ML-r²SCAN predicts that tetragonal TiAlTe [P4/nmm] has a density of states at the Fermi level of 0.509 per eV per atom. ML-r²SCAN gives CaGa13 [Fm-3c] an energy of zero-point lattice vibrations of 23.6 meV/atom. ML-GW (G0W0@r2SCAN) gives Nb2Fe2GaSb [I-42d] an estimated minimum direct band gap with spin-orbit coupling of 0.76 eV. ML-r²SCAN predicts that Sc3Rh2Ag [P-6m2] has a quasi-static Q_LSPR (−ε_1/ε_2) at 633 nm of 0.38. ML-r2SCAN+rVV10 gives BaAs3 [C2/m] an electronic DOS g(E_F) of 0.0406 per eV per atom. ML-r2SCAN+U predicts that monoclinic In2EuSe2O2 [Cm] has an effective hole mass for density of states calculations of 25.9 mₑ. ML-HSE06 predicts that Sn2Pt3Se5O5 [P212121] has a reflectance in the transparent region below the gap of 0.223. ML-r2SCAN shifted to the HSE06 gap predicts that orthorhombic Na2SbWO8P [Pccn] has a birefringence (λ = 589 nm) of 0.082.